Estimates from a network trained on simulations for known or invented materials

- VH2/SiGe(001) interface: ML-r2SCAN with HSE06 band edges (remark: this method failed a lab check) Ec − EF at the interface 0.62 eV
- ZrAl3/Ge(111) interface: ML-r2SCAN with HSE06 band edges (remark: this method failed a lab check) Ec − EF at the interface 0.51 eV
- W/AlN(0001) interface: ML-r2SCAN with HSE06 band edges (remark: this method failed a lab check) Ec − EF at the interface 2.81 eV
- Ti3Pt5/AlN(10-10) interface: ML-r2SCAN with HSE06 band edges (remark: this method failed a lab check) Ec − EF at the interface 2.78 eV
- Lu5Si3/6H-SiC(0001) interface: ML-r2SCAN with HSE06 band edges (remark: this method failed a lab check) Ec − EF at the interface 0.94 eV
- Au2Ga on GaN(10-10): ML-r2SCAN with HSE06 band edges (remark: this method failed a lab check) Ec − EF at the interface 1.01 eV
- Nb2Se/AlN(10-10) interface: ML-r2SCAN with HSE06 band edges (remark: this method failed a lab check) Ec − EF at the interface 2.68 eV
- Rh2P on CdZnTe2(001): ML-r2SCAN with HSE06 band edges (remark: this method failed a lab check) Ec − EF at the interface 0.84 eV
- NiZn/diamond(110) interface: ML-r2SCAN with HSE06 band edges (remark: this method failed a lab check) Ec − EF at the interface 4.17 eV
- ScGa/4H-SiC(0001) interface: ML-r2SCAN with HSE06 band edges (remark: this method failed a lab check) Ec − EF at the interface 1.16 eV
- Ti3Au/GaN(000-1) interface: ML-r2SCAN with HSE06 band edges (remark: this method failed a lab check) Ec − EF at the interface 0.64 eV
- Ta2Si/InGaAs2(001) interface: ML-r2SCAN with HSE06 band edges (remark: this method failed a lab check) Ec − EF at the interface -0.06 eV